Formula & Symmetry & System & Theory & Remark & Result \\
\hline
Sb(0001) on TiSi(001) (FeB structure) & - & - & ML-r2SCAN+rVV10 & this method failed a lab check & ideal work of separation 0.98 J/m^2 \\
ordered Sr3Si0.5Ge1.5 & Fm-3m & Sm incorporated on the Ge sublattice & ML-DD-RSH-CAM & further charges may be stable; 4f levels left out & donor level (+/0) above E$_{v}$ 0.49 eV \\